# Properties predicted by machine learning (not calculations)

We ran ML-r2SCAN with hybrid band edges on amorphous Ti0.7Si0.3O2 on GaN (remark: a learned potential made the glass; this method failed a lab check) and found that its electron injection barrier is 1.2 eV. When an a-Ta0.8La0.2O1.97N0.22/Ge stack is calculated with ML-r2SCAN with hybrid band edges (remark: a learned potential made the glass; this method failed a lab check), the electron injection barrier is 1.7 eV. When an a-La0.6Zr0.4O1.7/In2AsP stack is calculated with ML-r2SCAN with hybrid band edges (remark: a learned potential made the glass; this method failed a lab check), the electron injection barrier is 2.9 eV. We ran ML-r2SCAN with hybrid band edges on an a-Y2O3/Si stack (remark: a learned potential made the glass; this method failed a lab check) and found that its electron injection barrier is 1.6 eV. We ran ML-r2SCAN with hybrid band edges on amorphous TaLuO4 on 4H-SiC (remark: a learned potential made the glass; this method failed a lab check) and found that its electron injection barrier is 0.4 eV. We ran ML-r2SCAN with hybrid band edges on an a-Al0.6Zn0.4O1.3/GaAs stack (remark: a learned potential made the glass; this method failed a lab check) and found that its electron injection barrier is 1.0 eV. We ran ML-r2SCAN with hybrid band edges on an a-Nb0.9Pr0.1O2.4/GaN stack (remark: a learned potential made the glass; this method failed a lab check; 4f levels left out) and found that its electron injection barrier is 0.9 eV. When amorphous Ga0.9Sr0.1O1.45 on GaN is calculated with ML-r2SCAN with hybrid band edges (remark: a learned potential made the glass; this method failed a lab check), the electron injection barrier is 0.6 eV. When an a-Ge0.9Ta0.1O2.05/GaN stack is calculated with ML-r2SCAN with hybrid band edges (remark: a learned potential made the glass; this method failed a lab check), the electron injection barrier is 1.1 eV. When an a-Ti2Sc2O7/GaN stack is calculated with ML-r2SCAN with hybrid band edges (remark: a learned potential made the glass; this method failed a lab check), the electron injection barrier is 1.0 eV. When an a-La0.6Zn0.4O1.3/GaN stack is calculated with ML-r2SCAN with hybrid band edges (remark: a learned potential made the glass; this method failed a lab check), the electron injection barrier is 1.0 eV. We ran ML-r2SCAN with hybrid band edges on an a-Sc0.8Ti0.2O1.6/SiGe stack (remark: a learned potential made the glass; this method failed a lab check) and found that its electron injection barrier is 1.5 eV. We ran ML-r2SCAN with hybrid band edges on an a-Nd0.8Ge0.2O2/GaN stack (remark: a learned potential made the glass; this method failed a lab check; 4f levels left out) and found that its electron injection barrier is 1.7 eV. We ran ML-r2SCAN with hybrid band edges on amorphous Si0.6Zr0.4O1.71N0.19 on SiGe (remark: a learned potential made the glass; this method failed a lab check) and found that its electron injection barrier is 2.2 eV. When amorphous Dy2O3 on 4H-SiC is calculated with ML-r2SCAN with hybrid band edges (remark: a learned potential made the glass; this method failed a lab check; 4f levels left out), the electron injection barrier is -0.3 eV. We ran ML-r2SCAN with hybrid band edges on an a-Sr0.7Ti0.3O1.3/ML WS2 stack (remark: a learned potential made the glass; this method failed a lab check) and found that its electron injection barrier is 3.2 eV. We ran ML-r2SCAN with hybrid band edges on an a-Hf0.8Ba0.2O1.8/ML WSe2 stack (remark: a learned potential made the glass; this method failed a lab check) and found that its electron injection barrier is 2.3 eV. When amorphous Al0.6Si0.4O0.38N0.88 on GaN is calculated with ML-r2SCAN with hybrid band edges (remark: a learned potential made the glass; this method failed a lab check), the electron injection barrier is 2.0 eV. When an a-Ta0.6Ge0.4O2.3/InP stack is calculated with ML-r2SCAN with hybrid band edges (remark: a learned potential made the glass; this method failed a lab check), the electron injection barrier is 2.1 eV. When an a-Si0.7Ti0.3O2/3C-SiC stack is calculated with ML-r2SCAN with hybrid band edges (remark: a learned potential made the glass; this method failed a lab check), the electron injection barrier is 2.1 eV. When amorphous Si2Ta2O9 on InAs is calculated with ML-r2SCAN with hybrid band edges (remark: a learned potential made the glass; this method failed a lab check), the electron injection barrier is 3.1 eV. We ran ML-r2SCAN with hybrid band edges, after melting in r2SCAN on an a-Sc2O3/Si stack (remark: this method failed a lab check) and found that its electron injection barrier is 1.5 eV. We ran ML-r2SCAN with hybrid band edges on amorphous Dy0.8Si0.2O1.6 on InAs (remark: a learned potential made the glass; this method failed a lab check; 4f levels left out) and found that its electron injection barrier is 3.5 eV. When an a-Pr0.7Al0.3O1.5/GaN stack is calculated with ML-r2SCAN with hybrid band edges (remark: a learned potential made the glass; this method failed a lab check; 4f levels left out), the electron injection barrier is 1.8 eV.